ML-HSE06 gives Ni3SrGa3Sc3O12Te (space group P-1) a predicted band gap of 2.57 eV.
ML-HSE06 gives CaSrAc8Si6O26 (space group P3) a predicted band gap of 6.21 eV.
ML-HSE06 predicts that tetragonal ScIn3S6 (space group #141) has a predicted band gap of 1.92 eV.
ML-HSE06 predicts that CsLiBe2I3BrCl2 (space group C2) has a predicted band gap of 5.46 eV.
ML-HSE06 gives cubic PbSc2S4 (space group #227) a predicted band gap of 2.16 eV.
ML-HSE06+D3 predicts that monoclinic C9H12BIO5 (space group #8) has a predicted band gap of 4.55 eV.
ML-HSE06 predicts that Tb3MoSnS7 (space group P63) (remark: 4f levels left out) has a predicted band gap of 1.05 eV.
ML-HSE06 gives monoclinic Cs10Mg5Ti2Cr3Te20 (space group #15) a predicted band gap of 0.54 eV.
ML-HSE06 gives SnUBr6 (space group C2/c) a predicted band gap of 2.57 eV.
ML-HSE06 predicts that hexagonal Zr2N2Se (space group #194) has a predicted band gap of 1.04 eV.
ML-HSE06 predicts that tetragonal Nb8GaGe7As8 (space group #111) has a predicted band gap of 0.00 eV.
ML-evGW0 predicts that monoclinic SiTeO5 (space group #15) has a predicted band gap of 5.70 eV.
ML-HSE06 predicts that melilite-type Ho2Be2GeO7 (remark: 4f levels left out) has a predicted band gap of 6.38 eV.
ML-GW (G0W0@HSE06) gives triclinic B2Se3 (space group #1) a predicted band gap of 3.16 eV.
ML-HSE06 gives Ga3O4 (space group C2/c) a predicted band gap of 3.58 eV.
ML-HSE06 predicts that Sr3SnOSe4 (space group Immm) has a predicted band gap of 1.40 eV.
ML-HSE06 gives trigonal Mg6Rh2Ir (space group #164) a predicted band gap of 0.00 eV.
ML-HSE06 gives CsNaAgCl3 (space group P21/m) a predicted band gap of 4.04 eV.
ML-HSE06 gives orthorhombic In5Sb3S3 (space group #17) a predicted band gap of 0.74 eV.
ML-HSE06 predicts that orthorhombic YCoHf2N4 (space group #63) has a predicted band gap of 0.00 eV.
ML-HSE06 predicts that rhombohedral SrOs2O6 (space group #155) has a predicted band gap of 1.79 eV.
ML-DD-r2SCANH with spin-orbit coupling gives triclinic ordered CaZr0.25Ti0.75HfO5 (space group #2) a predicted band gap of 5.71 eV.
ML-HSE06 gives monoclinic RbTaS3 (space group #11) a predicted band gap of 1.40 eV.
ML-HSE06 gives orthorhombic CaBe3O4 (space group #40) a predicted band gap of 6.29 eV.